Surrogate-model predictions

FeSi(100) covered by HfIr₃(100) / ML-r²SCAN+rVV10 (remark: this method failed a lab check: work of separation) / interfacial work of separation: 5.2 J/m^2
BaMgF₄(010) covered by KCl(100) / ML-r²SCAN+rVV10 / interfacial work of separation: 0.29 J/m^2
Cmcm TiSi2(010) on Pnma Ca2Sn(100) / ML-r²SCAN+rVV10 (remark: this method failed a lab check: work of separation) / interfacial work of separation: 1.43 J/m^2
SmRh(100) covered by TiTc(100) / ML-r²SCAN+rVV10 / interfacial work of separation: 4.75 J/m^2
Al(001) deposited on Mo₂C(111) / ML-r²SCAN+rVV10 (remark: this method has passed no lab check, and failed one on pairs that react) / interfacial work of separation: 3.46 J/m^2
Ag(001) deposited on Al-ended AlB₂(0001) / ML-r²SCAN+rVV10 (remark: this method has passed no lab check, and failed one on pairs that react) / interfacial work of separation: 2.19 J/m^2
La₂BiO₂(101) covered by LaGa₂(10-11) / ML-r²SCAN+rVV10 / interfacial work of separation: 1.47 J/m^2
AgMg(110) deposited on KMgF₃(110) / ML-r²SCAN+rVV10 (remark: this method failed a lab check: a work of adhesion's change between two substrates) / interfacial work of separation: 0.68 J/m^2
cubic CdSe(110) covered by TiPtGe(110) / ML-r²SCAN+rVV10 / interfacial work of separation: 1.87 J/m^2
Cmc21 Rb2S3(010) on F-43m ZnS(100) / ML-r²SCAN+rVV10 / interfacial work of separation: 0.78 J/m^2
IrO₂(100) covered by CoGa(110) / ML-r²SCAN+rVV10 / interfacial work of separation: 2.49 J/m^2
Fm-3m HfO2(111) on P-3m1 Pr2O2S(0001) / ML-r²SCAN+rVV10 / interfacial work of separation: 1.02 J/m^2
MnO₂(100) covered by LaGa₂(10-12) / ML-r²SCAN+rVV10 (remark: this method failed a lab check: work of separation) / interfacial work of separation: 2.82 J/m^2
Na₂Te(110) covered by TaNi₃(010) / ML-r²SCAN+rVV10 (remark: this method failed a lab check: work of separation) / interfacial work of separation: 1.4 J/m^2
Pm-3m ScPt(110) on Fd-3m ZrMo2(110) / ML-r²SCAN+rVV10 / interfacial work of separation: 3.38 J/m^2
Pm-3m HfRu(110) on I-42d CuInSe2(110) / ML-r²SCAN+rVV10 (remark: this method failed a lab check: work of separation) / interfacial work of separation: 2.33 J/m^2